Surrogate-model predictions

A phosphorus-on-hafnium substitution paired with a tantalum-on-hafnium substitution in monoclinic hafnia [P2_1/c, No. 14] was studied in estimated HSE06, where its binding energy Eb for neutral defects (positive = bound) equals 1.15 eV.

The tungsten–vacancy pair moving on the aluminum sublattice in θ-aluminum oxide (-2 charge state) was studied in surrogate HSE06, where its migration barrier equals 2.99 eV.

Within ML-predicted HSE06, S on C's site next to Sb on Si's site in 4H-SiC [P63mc] (remark: shallow levels aren't counted) is found to have a (0/+1) donor level above the valence band of 3.12 eV.